Machine-learning estimates for possibly hypothetical materials (not calculations):

* IrSi<sub>3</sub>As<sub>2</sub> in P1: ML-r2SCAN meta-GGA hydrostatic charge coefficient d<sub>h</sub> (absolute value) 0.78 pC/N
* NaZn<sub>7</sub>Si<sub>3</sub>O<sub>12</sub>F<sub>3</sub> in P31c: ML-r²SCAN shifted to the HSE06 gap lowest photon energy with direct absorption coefficient α<sub>dir</sub> ≥ 1 μm⁻¹ 5.15 eV
* Mn<sub>8</sub>B<sub>2</sub>Ir<sub>15</sub>Os<sub>15</sub> in I4/mmm: ML-r2SCAN meta-GGA spin polarisation P(E<sub>F</sub>) 3 %
* Ca3MoN4 in C2/m, at 300 K: ML-r2SCAN meta-GGA median relaxation time of heat-carrying phonons 7.4 ps
* Ti<sub>2</sub>MoMn<sub>3</sub> in P4/mmm: ML-r2SCAN meta-GGA (ρλ)_max (worst transport axis) 16.3 ×10⁻¹⁶ Ω m²
* BaCaAu in Cmcm: ML-r2SCAN meta-GGA (remark: probably metallic, and in good metals electrons carry most of the heat) minimum lattice thermal conductivity κ<sub>min</sub> 0.256 W/(m K)
* Fm-3m Ir2P(100) on P-3m1 ZrSe2(0001): ML-r²SCAN+rVV10 with HSE06 band edges (remark: this method failed a lab check) hole Schottky barrier 0.65 eV
* Ca2NiCu4B4 in Fmmm: ML-r2SCAN meta-GGA bulk modulus 127 GPa